Estimates for ideal, clean interfaces

Task: estimate the surrogate r2SCAN+rVV10 result for cubic VH2(111) on top of tetragonal Nb5Si3(110).
Answer: work of interfacial separation 3.24 J m⁻²

Q: What does surrogate r2SCAN+rVV10 give for tetragonal VNi3(101) on top of CrB-type NiB(111)?
A: The work of interfacial separation is 5.01 J m⁻².